Estimated by a model fitted to DFT

cubic Y2O3 (space group No. 206), Sr_{Y}-Hf_{Y} complex
functional: ML-predicted HSE
remark: shallow levels aren't counted
(+/0) donor level above the valence band: 0.37 eV

monoclinic ZrO2 (space group P21/c), Ga on Zr's site next to Se on O's site
functional: ML-HSE
binding energy E_b for neutral defects (> 0 is attractive): 2.16 eV

monoclinic HfO2 (space group No. 14), F_{i}-Cu_{i} complex
functional: ML-predicted HSE
remark: shallow levels aren't counted
(2+/+) double donor level above the valence band: 0.99 eV

sapphire (Al2O3), Nb_{Al}-C_{Al} complex
functional: surrogate HSE
remark: shallow levels aren't counted
(3+/+) transition level below the conduction band: 4.45 eV

cuprite Cu2O (space group No. 224), interstitial phosphorus (P_{i}) diffusion, charge state +3
functional: surrogate HSE
migration barrier: 1.09 eV

Si, Mn_{i}-Sb_{Si} complex
functional: ML-predicted HSE
binding energy E_b for Fermi energy at the conduction band edge (> 0 is attractive): 0.2 eV

GaAs, Mg_{Ga}-Cu_{Ga} complex
functional: estimated HSE
binding energy E_b for Cu_{Ga}⁻ + Mg_{Ga}⁻ ⇌ (Cu_{Ga}–Mg_{Ga})²⁻ (> 0 is attractive): -0.18 eV

beta-Ga2O3 (space group No. 12), Cu_{i}-Ta_{Ga} complex
functional: estimated HSE
binding energy E_b for Ta_{Ga}⁰ + Cu_{i}⁻ ⇌ (Ta_{Ga}–Cu_{i})⁻ (> 0 is attractive): 0.63 eV

A-La2O3, V_{O}-W_{La} complex
functional: ML-HSE
binding energy E_b for W_{La}⁺ + V_{O}⁺ ⇌ (W_{La}–V_{O})²⁺ (> 0 is attractive): 0.33 eV

InGaZnO4 (space group No. 10), F_{i}-Al_{In} complex, ordered mixed crystal
functional: ML-HSE
binding energy E_b for Al_{In}⁰ + F_{i}⁰ ⇌ (Al_{In}–F_{i})⁰ (> 0 is attractive): 0.46 eV

GaP, Na_{Ga}-Cd_{Ga} complex
functional: ML-predicted HSE
binding energy E_b for Cd_{Ga}⁻ + Na_{Ga}⁰ ⇌ (Cd_{Ga}–Na_{Ga})⁻ (> 0 is attractive): 0.25 eV

GaN, Li_{i}-V_{N} complex
functional: ML-predicted HSE
binding energy E_b for V_{N}⁺ + Li_{i}⁺ ⇌ (V_{N}–Li_{i})²⁺ (> 0 is attractive): -0.19 eV

β-SiC, complex formed by carbon-site vanadium and silicon-site phosphorus
functional: ML-predicted HSE
remark: shallow levels aren't counted
(2+/+) double donor level above the valence band: 1.13 eV

fluorite-type CaF2 (space group No. 225), interstitial tin (Sn_{i}) diffusion, charge state +2
functional: estimated r²SCAN
migration barrier: 1.86 eV

2H-WS2 (space group P63/mmc), Se on S's site next to Zr on W's site
functional: surrogate HSE
binding energy E_b for Se_{S}⁰ + Zr_{W}²⁻ ⇌ (Se_{S}–Zr_{W})²⁻ (> 0 is attractive): -0.04 eV

zinc-blende SiGe (space group F-43m), interstitial Co next to interstitial Ni, an ordered alloy
functional: ML-estimated HSE
binding energy E_b for neutral defects (> 0 is attractive): 0.27 eV

β-Si3N4 (space group P63/m), C on Si's site next to Ga on Si's site
functional: surrogate HSE
remark: shallow levels aren't counted
(+/0) donor level above the valence band: 0.12 eV

α-quartz SiO2 (space group No. 154), Y_{Si}-Re_{Si} complex
functional: surrogate HSE
binding energy E_b for Fermi energy at mid-gap (> 0 is attractive): 1.37 eV

HfSiO4 (space group No. 141), Na_{i}-Re_{Si} complex
functional: ML-predicted HSE
binding energy E_b for neutral defects (> 0 is attractive): 2.24 eV

zinc-blende InP (space group F-43m), N on P's site next to interstitial Cl
functional: estimated HSE
remark: shallow levels aren't counted
(+/-) transition level above the valence band: 0.95 eV

2H-MoS2 (space group No. 194), Mn_{i}-Ta_{Mo} complex
functional: ML-estimated HSE
binding energy E_b for Fermi energy at the valence band edge (> 0 is attractive): 1.02 eV

antiferrodistortive SrTiO3, Zr_{Sr}-Cd_{Ti} complex
functional: ML-estimated HSE
binding energy E_b for Cd_{Ti}²⁻ + Zr_{Sr}⁺ ⇌ (Cd_{Ti}–Zr_{Sr})⁻ (> 0 is attractive): 0.21 eV

MgO, Hf_{Mg}-B_{Mg} complex
functional: ML-HSE
binding energy E_b for B_{Mg}⁺ + Hf_{Mg}²⁺ ⇌ (B_{Mg}–Hf_{Mg})³⁺ (> 0 is attractive): 0.01 eV

CdTe, Fe_{Cd}-Br_{Te} complex
functional: ML-HSE
binding energy E_b for Fermi energy at the conduction band edge (> 0 is attractive): 0.21 eV

α-quartz GeO2 (space group No. 152), interstitial nitrogen (N_{i}) diffusion, charge state +1
functional: surrogate r²SCAN
migration barrier: 1.58 eV

bixbyite In2O3, V_{O}-W_{In} complex
functional: estimated HSE
remark: shallow levels aren't counted
(5+/3+) transition level above the valence band: 1.75 eV

tetragonal rutile SnO2, Fe_{i}-F_{i} complex
functional: ML-HSE
remark: shallow levels aren't counted
(+/0) donor level above the valence band: 2.27 eV

wurtzite AlN (space group P63mc), I on N's site next to Mn on Al's site
functional: surrogate HSE
binding energy E_b for neutral defects (> 0 is attractive): 3.62 eV

ZnTe (space group F-43m), Pd migration by the interstitial mechanism, zinc-blende, charge +1
functional: ML-estimated HSE
migration barrier: 0.21 eV

rutile TiO2 (space group No. 136), Na_{i}-Cr_{i} complex
functional: ML-predicted HSE
remark: shallow levels aren't counted
(2+/+) double donor level above the valence band: 2.98 eV

rhombohedral LaAlO3 (space group R-3c), Sc on La's site next to Zr on La's site
functional: ML-predicted HSE
binding energy E_b for neutral defects (> 0 is attractive): 0.1 eV

tetragonal SnO (space group No. 129), interstitial carbon (C_{i}) diffusion, charge state +2
functional: ML-predicted HSE
migration barrier: 1.13 eV